compound	theory	remark	electron barrier from the first layer into the second [eV]
interface of Na0.5Ag0.5TaO3 with CaZr0.5Ti0.5O3 (substrate: NaNbO3(001))	an ML model of a dielectric-dependent hybrid + SOC	this method failed a lab check	0.62